Estimated by a model fitted to DFT

monoclinic zirconia, Va_Zr-Ga_Zr complex / ML-estimated HSE / pairing energy (positive means attraction) for neutral defects 1.01 eV
HfSiO4 (space group I41/amd), N on O's site next to Re on Hf's site / ML-predicted HSE / pairing energy (positive means attraction) for N_O′ + Re_Hf^× → (N_O-Re_Hf)′ 0.57 eV
diamond cubic silicon (space group Fd-3m), Fe_i-Se_Si complex / ML-estimated HSE / pairing energy (positive means attraction) for p-type limit, EF = Ev -0.38 eV
zinc-blende gallium arsenide (space group F-43m), Zr_Ga-Se_As complex / estimated HSE / pairing energy (positive means attraction) for Se_As^• + Zr_Ga^• + 2 e⁻ → (Se_As-Zr_Ga)^× 0.17 eV
cubic gallium phosphide, H_i-F_P complex / surrogate HSE / pairing energy (positive means attraction) for neutral defects 2.15 eV
cuprous oxide (space group Pn-3m), H_i-F_O complex / estimated HSE / pairing energy (positive means attraction) for neutral defects 0.99 eV
periclase (magnesium oxide), Mg_i-P_Mg complex / surrogate HSE / pairing energy (positive means attraction) for neutral defects 4.3 eV
2H-WSe2 (space group P63/mmc), Na on W's site next to Sr on W's site / surrogate HSE / pairing energy (positive means attraction) for Na_W^× + Sr_W^• → (Na_W-Sr_W)^• 2.28 eV
wurtzite gallium nitride (space group P6_3mc), O_i-Va_Ga complex / ML-predicted HSE / pairing energy (positive means attraction) for Va_Ga^• + O_i^× → (Va_Ga-O_i)^• 2.72 eV
wurtzite AlN (space group P63mc), Nb on Al's site next to a vacancy of N / ML-estimated HSE / pairing energy (positive means attraction) for Nb_Al^× + Va_N′ → (Nb_Al-Va_N)′ 3.17 eV
zinc-blende SiGe, F_i-In_Ge complex, an ordered alloy / surrogate HSE / pairing energy (positive means attraction) for In_Ge′ + F_i^• → (In_Ge-F_i)^× 0.57 eV
alpha-quartz silica, F_i-Ag_Si complex / estimated HSE / pairing energy (positive means attraction) for p-type limit, EF = Ev 0.82 eV
cubic boron arsenide, Na_i-C_As complex / ML-predicted HSE / pairing energy (positive means attraction) for C_As′ + Na_i^• → (C_As-Na_i)^× 0.67 eV
h-boron nitride (space group P6_3/mmc), Cl_N-C_B complex / surrogate HSE / pairing energy (positive means attraction) for C_B^• + Cl_N^• → (C_B-Cl_N)^•• 0.35 eV
HfZrO4 (space group Pc), Na on Hf's site next to Zn on Hf's site, an ordered alloy / ML-HSE / pairing energy (positive means attraction) for Na_Hf′ + Zn_Hf′′ → (Na_Hf-Zn_Hf)′′′ 0.58 eV
wurtzite beryllium oxide, Y_Be-Li_Be complex / surrogate HSE / pairing energy (positive means attraction) for Li_Be′ + Y_Be′ → (Li_Be-Y_Be)′′ -0.09 eV
α-tin monoxide, Zr_Sn-B_Sn complex / ML-estimated HSE / pairing energy (positive means attraction) for B_Sn^• + Zr_Sn^× → (B_Sn-Zr_Sn)^• 0.17 eV
α-germanium, Ni_i-Ti_Ge complex / surrogate HSE / pairing energy (positive means attraction) for Ti_Ge^× + Ni_i^× → (Ti_Ge-Ni_i)^× 0.19 eV
4H-silicon carbide, Mg_Si-Cu_C complex / ML-predicted HSE / pairing energy (positive means attraction) for neutral defects 2.45 eV
baddeleyite-type hafnium oxide, Co_i-Ta_Hf complex / ML-predicted HSE / pairing energy (positive means attraction) for Ta_Hf^• + Co_i^× → (Ta_Hf-Co_i)^• 0.17 eV
bixbyite In2O3 (space group Ia-3), F on O's site next to Y on In's site / ML-predicted HSE / pairing energy (positive means attraction) for F_O^• + Y_In^× → (F_O-Y_In)^• 0.1 eV
θ-Al2O3 (space group C2/m), Hf on Al's site next to Na on Al's site / ML-estimated HSE / pairing energy (positive means attraction) for n-type limit, EF = Ec -0.39 eV
molybdenite (molybdenum disulfide) (space group P6_3/mmc), Zr_Mo-P_S complex / surrogate HSE / pairing energy (positive means attraction) for neutral defects 0.17 eV
hexagonal lanthanum oxide (space group P-3m1), H_i-P_La complex / ML-HSE / pairing energy (positive means attraction) for EF = Ev + Eg/2 0.58 eV